ML estimates for possibly hypothetical materials.

* RbHSe2O7 (P21/c, #14): ML-HSE estimated energy gap 5.27 eV
* LaTiSbO6 (C2/m, #12): ML-HSE estimated energy gap 4.59 eV
* CsBBr4 (Cmcm): ML-DD-RSH-CAM estimated energy gap 7.74 eV
* C15H11NOS2 (P-1, #2): ML-HSE estimated energy gap 2.88 eV
* Li6PrTi3GaS12 (Cmce): ML-GW (G0W0 from HSE06) (remark: 4f levels left out) estimated energy gap 2.47 eV
* BaSrLa4O8 (C2): ML-HSE estimated energy gap 4.75 eV
* Mn2Cr2CuSe8 (P-3, #147): ML-HSE estimated energy gap 0.00 eV
* La9Sc3Au4O24 (R32, #155): ML-HSE estimated energy gap 3.56 eV
* LaZnInTe3 (Cmcm, #63): ML-HSE estimated energy gap 1.48 eV
* Cs2La2CeO6 (C2/m, #12): ML-HSE estimated energy gap 4.27 eV
* AgSc3As2Te2 (P-4m2, #115): ML-HSE estimated energy gap 0.33 eV
* Au2HgIn (Pmmn, #59): ML-HSE estimated energy gap 0.00 eV
* SrTi2O5 (Cmmm): ML-HSE estimated energy gap 3.29 eV
* Be9Br16 (R-3, #148): ML-HSE estimated energy gap 5.55 eV
* LiCaPbS2N3 (P-1, #2): ML-G0W0 with spin-orbit coupling estimated energy gap 2.58 eV
* RbNiCoSe4 (Imma, #74): ML-HSE estimated energy gap 0.74 eV
* Na4NpFe6Ag4S15 (P1, #1): ML-HSE estimated energy gap 1.81 eV
* Ca3ZnTi8F40 (Cm): ML-PBE0 estimated energy gap 7.12 eV
* Ni3Pd5 (Cmmm): ML-HSE estimated energy gap 0.00 eV
* Rb4UPu3O8 (R-3m, #166): ML-HSE estimated energy gap 0.22 eV
* ordered Ba0.5Ca0.5Nb2O6 (P4bm, #100): ML-HSE estimated energy gap 3.54 eV
* (Ti2H5N4)(NO3) (Cc, #9): ML-HSE estimated energy gap 3.33 eV
* Zr3Ta6Te2MoO18 (P-62m, #189): ML-G0W0 with spin-orbit coupling estimated energy gap 0.96 eV
* NaCu3S2 (I-42d, #122): ML-HSE estimated energy gap 1.94 eV